Estimated by a model fitted to DFT

Formula, Theory, Remark, Interfacial work of separation [J/m2]
P4/mmm MnAl (001) deposited on R-3m CuGaO2 (01-12), surrogate r2SCAN+rVV10, this method failed a lab check: work of separation, 1.8
P4/mmm TaRu(101) on I-42d AgGaTe2(110), surrogate r2SCAN+rVV10, this method failed a lab check: work of separation, 2.1
P6_3/mmc Ru (10-10) deposited on Fm-3m Co2FeAl (100), surrogate r2SCAN+rVV10, -, 5
Pnma PdGe (011) deposited on Cmcm CrB (010), surrogate r2SCAN+rVV10, -, 2.9
P3_121 AlPO4 (0001) deposited on P312 SrGeTeO6 (0001), surrogate r2SCAN+rVV10, -, 2
P6_3/mmc Ti2GaN (10-11) deposited on Pmc2_1 AlGaN2 (010) [wurtzite (10-10)], surrogate r2SCAN+rVV10, this method failed a lab check: work of separation, 2.2
I4/m Nb5Se4 (110) deposited on P6_3/mmc InGaO3 (10-12), surrogate r2SCAN+rVV10, this method failed a lab check: work of separation, 1.5
Fm-3m Pb (111) deposited on P-3m1 Ti2O (0001), surrogate r2SCAN+rVV10, -, 2.5
P6_3/mmc Co (10-11) deposited on F-43m YNiSb (110), surrogate r2SCAN+rVV10, this method failed a lab check: work of separation, 2.7
R-3m Sb (0001) deposited on Fd-3m PrPt2 (111), surrogate r2SCAN+rVV10, -, 1.8
P6_222 TaGe2 (10-11) deposited on P6/mmm LaZn5 (0001), surrogate r2SCAN+rVV10, -, 2.5
Pt3Sn (111) deposited on TiAl-terminated antiperovskite-structured Ti3AlN (001), surrogate r2SCAN+rVV10, "this method has passed no lab check, and failed one on pairs that react", 3.7